What's the ML-estimated work function of Br6Cl12Cs6Pb2Se? It's 5.24 electronvolts.